ML estimates for possibly hypothetical materials (not calculations)

[ML-r²SCAN] Zn3BaO4 in No. 152, (11-21)-oriented surface: IP = 4.86 eV
[an ML model of a dielectric-dependent hybrid+SOC] interface of sodium tantalate with potassium tantalate on a (001) BaHf0.75Ge0.25O3 substrate (remark: this method failed a lab check): CBO (KTaO3 − NaTaO3) = -0.25 eV
[ML-r2SCAN+rVV10] CaHBr bilayer (remark: this method failed a lab check): interlayer separation energy = 0.278 J m⁻²
[ML-r²SCAN] elemental ruthenium (Ru) in No. 194, Se at infinite dilution: solution energy referenced to the solute's elemental chemical potential = 1.92 eV
[ML-r²SCAN] Yb3Ge5/Cd2SeTe(001) Schottky contact: interfacial energy per unit area (γ_int) = -0.27 J m⁻²
[ML-r²SCAN] NiRhIrSn in I-4m2: free-carrier plasma frequency = 4.75 eV
[ML-r²SCAN] ZnRh2Hf in No. 225, (111)-oriented surface: specific surface energy = 2.42 J m⁻²
[ML-r2SCAN+rVV10] palladium(001) deposited on nickel monosilicide (011) (MnP type) (remark: this method failed a lab check): work of separation (WoS) = 4.16 J m⁻²